A fitted model's guesses for known or invented materials.

- FO₇Sb₂V in Cmmm, orthorhombic: ML-r2SCAN meta-GGA effective mass (holes) 2.05 m₀
- C14H10N6O4Sr in Cc: ML-r²SCAN+rVV10 effective mass (holes) 13.9 m₀
- ordered Zr₀.₇₅Ti₀.₂₅S₂ in R3̄m, rhombohedral: ML-r²SCAN+rVV10 effective mass (holes) 0.69 m₀
- CaO₄Te in Pbcn, orthorhombic: ML-r2SCAN meta-GGA effective mass (holes) 5.3 m₀